Estimates for ideal, clean interfaces

estimated r²SCAN+rVV10 gives Fm3̄m Ag (110) grown on Fm3̄m Al (111) a work per unit area to separate the interface into two free surfaces of 1.86 J/m^2. estimated r²SCAN+rVV10 predicts that I4̄2m Cu₂ZnGeS₄ (001) grown on Pca2₁ HfO₂ (100) has a work per unit area to separate the interface into two free surfaces of 1.03 J/m^2. estimated r²SCAN+rVV10 gives P63/mmc Tc(10-11) on Cmc21 K2Se3(110) (remark: this method failed a lab check: work of separation) a work per unit area to separate the interface into two free surfaces of 2.66 J/m^2. estimated r²SCAN+rVV10 predicts that Fm3̄m PtSn₂ (110) grown on Fm3̄m ScS (100) has a work per unit area to separate the interface into two free surfaces of 1.13 J/m^2. estimated r²SCAN+rVV10 gives K(110) on SrHfO3(001) (orthorhombic perovskite structure) (remark: this method failed a lab check: a work of adhesion's change between two substrates) a reversible work per unit area to separate the interface into two free surfaces of 0.57 J/m^2. estimated r²SCAN+rVV10 predicts that Fm3̄m TiC (100) grown on Pm3̄m NbO (100) has a work per unit area to separate the interface into two free surfaces of 4.9 J/m^2. estimated r²SCAN+rVV10 gives Cmcm TiSi₂ (021) grown on Fm3̄m RbI (110) (remark: this method failed a lab check: work of separation) a work per unit area to separate the interface into two free surfaces of 0.37 J/m^2. estimated r²SCAN+rVV10 gives the cubic perovskite-structured KTaO₃ (110)–CuAu (101) interface (remark: this method failed a lab check: a work of adhesion's change between two substrates) a reversible work per unit area to separate the interface into two free surfaces of 0.72 J/m^2. estimated r²SCAN+rVV10 predicts that Fm3̄m Pt (111) grown on I4/mmm SrO₂ (001) (remark: this method failed a lab check: work of separation) has a work per unit area to separate the interface into two free surfaces of 0.84 J/m^2. estimated r²SCAN+rVV10 gives P2₁/m ZrTe₃ (001) grown on Pm3̄m ScAl₃ (100) a work per unit area to separate the interface into two free surfaces of 1.1 J/m^2. estimated r²SCAN+rVV10 gives Cmcm CaTi₂O₄ (001) grown on F4̄3m AgI (110) (remark: this method failed a lab check: work of separation) a work per unit area to separate the interface into two free surfaces of 0.83 J/m^2. estimated r²SCAN+rVV10 gives Pm-3m SrZrO3(110) on Pm-3m KMgF3(110) a work per unit area to separate the interface into two free surfaces of 2.14 J/m^2. estimated r²SCAN+rVV10 predicts that P4/mmm TiAl (001) grown on P4/nmm LaCuOS (001) (remark: this method failed a lab check: work of separation) has a work per unit area to separate the interface into two free surfaces of 3.07 J/m^2. estimated r²SCAN+rVV10 predicts that 4H SiC (0001)A grown on Fm3̄m ZrO₂ (111) has a work per unit area to separate the interface into two free surfaces of 2.24 J/m^2. estimated r²SCAN+rVV10 predicts that F4̄3m VFeSb (110) grown on F4̄3m SiGe (110) has a work per unit area to separate the interface into two free surfaces of 3.37 J/m^2. estimated r²SCAN+rVV10 predicts that Pnma PtSi (101) grown on I4/m Ga₂Te₅ (100) (remark: this method failed a lab check: work of separation) has a work per unit area to separate the interface into two free surfaces of 0.83 J/m^2. estimated r²SCAN+rVV10 predicts that the CrB-structured NbB (010)–Na (110) interface (remark: this method has passed no lab check, and failed one on pairs that react) has a reversible work per unit area to separate the interface into two free surfaces of 1.25 J/m^2. estimated r²SCAN+rVV10 gives I4/mmm Pt₂Si (112) grown on Im3̄m Ta (110) a work per unit area to separate the interface into two free surfaces of 4.47 J/m^2. estimated r²SCAN+rVV10 predicts that Fm-3m InTe(100) on Pmmn TaNi3(010) has a work per unit area to separate the interface into two free surfaces of 2.75 J/m^2. estimated r²SCAN+rVV10 predicts that Fm-3m CdO(100) on Fm-3m K2PdCl6(110) has a work per unit area to separate the interface into two free surfaces of 0.36 J/m^2. estimated r²SCAN+rVV10 predicts that P43212 ZnP2(001) on P2/c ScTaO4(010) has a work per unit area to separate the interface into two free surfaces of 1.03 J/m^2. estimated r²SCAN+rVV10 gives P63/mcm Ta5N6(0001) on Fd-3m ZrMo2(111) a work per unit area to separate the interface into two free surfaces of 4.8 J/m^2. estimated r²SCAN+rVV10 predicts that Pm3̄m Cu₃Au (100) grown on P6₃/mmc Nb₄AlC₃ (0001) has a work per unit area to separate the interface into two free surfaces of 4.33 J/m^2. estimated r²SCAN+rVV10 gives P4/mmm CoPt(101) on Im-3m Cr(110) a work per unit area to separate the interface into two free surfaces of 5.19 J/m^2.